Properties predicted by machine learning.

When Ba24Mn7NbO40 (I-4m2) is calculated with ML-r²SCAN+U+rVV10, the energy of formation is -2.75 eV per atom.

We ran ML-r²SCAN with HSE06 band edges on the point defect Li(Mg) in Mg₅CdO₆ (C2/m, No. 12) (in the growth that favours it most) (remark: further charges may be stable) and found that its formation energy with Fermi level in mid gap is -0.47 eV.

We ran ML-r2SCAN on the MgMn₆O₁₂ (021) surface (Cc, No. 9) and found that its ionization potential is 5.93 eV.

We ran ML-r²SCAN with HSE06 band edges on the MnCu₂Al/Si(110) metal-semiconductor junction, with interfacial H (remark: this method failed a lab check) and found that its electron barrier is 0.44 eV.

When Sr₂MgPt₄Al₃ (P-4m2, No. 115) is calculated with ML-PBEsol, the resistivity at 300 K is 21.8 μΩ cm.

When a-ZrO₂/GaP is calculated with ML-r²SCAN with hybrid band edges (remark: a learned potential made the glass; this method failed a lab check), the electron barrier is 0.91 eV.

We ran ML-HSE06 on K3HClN (Cm) and found that its predicted band gap is 2.58 eV.

When the Ti₂Ag₂C (02-21) surface (R-3m, No. 166) is calculated with ML-r2SCAN, the work function is 3.88 eV.